Values estimated by a neural network for possibly hypothetical materials (not first-principles results).

Task: estimate the ML-r²SCAN+U result for Sn4Rh2W3O15 in P3m1.
Answer: CBM effective mass 1.61 mₑ

Q: What does ML-r²SCAN+rVV10 give for ScBe3As3 in R-3?
A: The CBM effective mass is 0.49 mₑ.